Output of a DFT surrogate for known or invented materials (not calculations):

Formula; Space group; Theory; Result
monoclinic Ra2NdGaO7; #14; ML-r2SCAN; clamped-ion dielectric permittivity ε(∞) 3.8
hexagonal beryllium sulfide; #186; ML-HSE06; clamped-ion dielectric permittivity ε(∞) 4.9
monoclinic C12H10Co2O11S2; #15; ML-r2SCAN; high-frequency dielectric constant ε_∞ (r2SCAN) 3.3
(H3O)LiTeO4; Pna21; ML-HSE06; clamped-ion dielectric permittivity ε(∞) 2.9
BaAs2ZnF8; Cm; ML-HSE06; clamped-ion dielectric permittivity ε(∞) 2.4
orthorhombic Mg4Zn8Fe6O21; #23; ML-r²SCAN+U and HSE06; clamped-ion dielectric permittivity ε(∞) 4.1
orthorhombic WO(GeO4); #33; ML-HSE06; clamped-ion dielectric permittivity ε(∞) 3.7
orthorhombic Sr2InNbO6; #64; ML-HSE06; clamped-ion dielectric permittivity ε(∞) 4.0
Rb6MgCrB3O13; P63/mmc; ML-r2SCAN; clamped-ion dielectric permittivity ε(∞) 3.2
rhombohedral CdGa2SiN4; #148; ML-r2SCAN; high-frequency dielectric constant ε_∞ (r2SCAN) 5.3
rhombohedral Y2GeTe3S; #166; ML-r²SCANh; clamped-ion dielectric permittivity ε(∞) 11
cubic GeHf3Se8; #206; ML-HSE06; clamped-ion dielectric permittivity ε(∞) 9
Cu2Ta4O11; C2; ML-HSE06; clamped-ion dielectric permittivity ε(∞) 5.1
triclinic Co4Cu4SN3O4; #2; ML-HSE06; clamped-ion dielectric permittivity ε(∞) 9
rhombohedral NaAl3Ag3BiSe8; #166; ML-r²SCAN and r²SCAN+rVV10; clamped-ion dielectric permittivity ε(∞) 7.5
LiSrBi3Te6; Cc; ML-r2SCAN; high-frequency dielectric constant ε_∞ (r2SCAN) 17
rhombohedral cobalt(III) sulfate; #167; ML-r²SCAN+U and HSE06; clamped-ion dielectric permittivity ε(∞) 3.7
monoclinic Gd5ZnMo2Rh2O16; #9; ML-HSE06; clamped-ion dielectric permittivity ε(∞) 5.4
ZrTa(AsO4)3; R3c; ML-HSE06; clamped-ion dielectric permittivity ε(∞) 3.0
rhombohedral MgCdZn2As4; #167; ML-r2SCAN; high-frequency dielectric constant ε_∞ (r2SCAN) 16
cubic MgFeF6; #225; ML-HSE06; clamped-ion dielectric permittivity ε(∞) 2.4
rhombohedral Cd3B2O6; #148; ML-PBE0; clamped-ion dielectric permittivity ε(∞) 3.3
orthorhombic Fr3Co(NO3)Cl4; #62; ML-HSE06; clamped-ion dielectric permittivity ε(∞) 2.6
monoclinic Al2HPO4; #14; ML-HSE06; clamped-ion dielectric permittivity ε(∞) 2.8